Neural-network predictions for materials that may not exist

We ran ML-r²SCAN with HSE06 band edges on a film of Ti2Cu3 on 3C-SiC(001) (remark: this method failed a lab check) and found that its electron Schottky barrier is 0.2 eV.

We ran ML-r²SCAN with HSE06 band edges on a film of ScNiSi on germanium(110) (remark: this method failed a lab check) and found that its electron Schottky barrier is 0.4 eV.

We ran ML-r²SCAN with HSE06 band edges on a film of Ta2Co on zinc oxide (0001) (remark: this method failed a lab check) and found that its electron Schottky barrier is -0.8 eV.

When a film of TaIr3 on 6H-SiC(0001) is calculated with ML-r²SCAN with HSE06 band edges (remark: this method failed a lab check), the electron Schottky barrier is 1.6 eV.

When MoN on CdZnTe2(001) is calculated with ML-r²SCAN with HSE06 band edges (remark: this method failed a lab check), the electron Schottky barrier is 0.8 eV.

When PdCoO2 on GaN(0001) is calculated with ML-r²SCAN with HSE06 band edges (remark: this method failed a lab check), the electron Schottky barrier is 0.6 eV.

We ran ML-r²SCAN with HSE06 band edges on a film of WRh3 on germanium(110) (remark: this method failed a lab check) and found that its electron Schottky barrier is 0.6 eV.

We ran ML-r²SCAN with HSE06 band edges on Sr5Si3 on Ge(111) (remark: this method failed a lab check) and found that its electron Schottky barrier is 0.6 eV.

We ran ML-r²SCAN with HSE06 band edges on a film of dihafnium silicide on indium phosphide (001) (remark: this method failed a lab check) and found that its electron Schottky barrier is 0.4 eV.

We ran ML-r²SCAN with HSE06 band edges on ScPd2Ga on InAs(001) (remark: this method failed a lab check) and found that its electron Schottky barrier is -0.6 eV.

We ran ML-r²SCAN with HSE06 band edges on a film of palladium monogermanide on 4H-SiC(000-1) (remark: this method failed a lab check) and found that its electron Schottky barrier is 1.3 eV.

When a film of purple plague on gallium nitride (10-10) is calculated with ML-r²SCAN with HSE06 band edges (remark: this method failed a lab check), the electron Schottky barrier is 0.8 eV.

When a film of molybdenum monoboride on SiGe(110) is calculated with ML-r²SCAN with HSE06 band edges (remark: this method failed a lab check), the electron Schottky barrier is 0.6 eV.

We ran ML-r²SCAN with HSE06 band edges on YPt2 on Si(001), with segregated Be (remark: this method failed a lab check) and found that its electron Schottky barrier is 0.5 eV.

When a film of tantalum hemicarbide on germanium(111) is calculated with ML-r²SCAN with HSE06 band edges (remark: this method failed a lab check), the electron Schottky barrier is 0.5 eV.

When a film of vanadium digermanide on 3C-SiC(001) is calculated with ML-r²SCAN with HSE06 band edges (remark: this method failed a lab check), the electron Schottky barrier is 0.4 eV.

We ran ML-r²SCAN with HSE06 band edges on a film of RhGa on gallium arsenide (110) (remark: this method failed a lab check) and found that its electron Schottky barrier is 0.6 eV.

When TaTe2 on CdZnTe2(001) is calculated with ML-r²SCAN with HSE06 band edges (remark: this method failed a lab check), the electron Schottky barrier is 1.1 eV.

We ran ML-r²SCAN with HSE06 band edges on a film of indium bismuthide on cadmium sulfide (000-1) (remark: this method failed a lab check) and found that its electron Schottky barrier is 0.5 eV.

When NiSb2 on Ge(111) is calculated with ML-r²SCAN with HSE06 band edges (remark: this method failed a lab check), the electron Schottky barrier is 0.7 eV.

When a film of CaMg2 on AlGaN2(0001) is calculated with ML-r²SCAN with HSE06 band edges (remark: this method failed a lab check), the electron Schottky barrier is 1.1 eV.

We ran ML-r²SCAN with HSE06 band edges on a film of PtSn on gallium arsenide (001) (remark: this method failed a lab check) and found that its electron Schottky barrier is 0.7 eV.

We ran ML-r²SCAN with HSE06 band edges on ScGe on Si(110), with segregated Ba (remark: this method failed a lab check) and found that its electron Schottky barrier is 0.4 eV.

When a film of ZrIr3 on silicon(111) is calculated with ML-r²SCAN with HSE06 band edges (remark: this method failed a lab check), the electron Schottky barrier is 0.5 eV.